Predictions of a model fitted to DFT for known or invented materials (not calculations):

[ML-r2SCAN with HSE06's shift] a-Si22.3Y9.7Al5.2O54.7N8.2 (remark: a learned potential made the glass; this method failed a lab check): predicted optical band gap Eg from the Tauc plot = 5.6 eV
[ML-r2SCAN with HSE06's shift] a-(Hf0.59Zr0.32Ti0.09)O2 (remark: a learned potential made the glass; this method failed a lab check): predicted optical band gap Eg from the Tauc plot = 4.5 eV